CaNb4Al5 (space group P4/mmm) by ML-r²SCAN -> electrical resistivity times electron MFP 14.9 ×10⁻¹⁶ Ω m²
ScCoCrSi₂ (space group I4̄m2) by ML-r²SCAN -> electrical resistivity times electron MFP 19.5 ×10⁻¹⁶ Ω m²
Y2SbNb5 (space group P-3m1) by ML-r2SCAN+rVV10 -> electrical resistivity times electron MFP 16.0 ×10⁻¹⁶ Ω m²
MnAl₂Pt₆Au₂ (space group C2/m) by ML-r²SCAN -> electrical resistivity times electron MFP 16.4 ×10⁻¹⁶ Ω m²
SnFe₅Co₆ (space group Immm) by ML-r²SCAN -> electrical resistivity times electron MFP 14.2 ×10⁻¹⁶ Ω m²
YSbAs₂Au₁₆ (space group Fmmm) by ML-r²SCAN -> electrical resistivity times electron MFP 20.9 ×10⁻¹⁶ Ω m²
Mo₅Si₃Rh (space group P6₃/mcm) by ML-r²SCAN -> electrical resistivity times electron MFP 14.7 ×10⁻¹⁶ Ω m²
Ni4Pt3Zn2 (space group P-3m1) by ML-r²SCAN -> electrical resistivity times electron MFP 10.5 ×10⁻¹⁶ Ω m²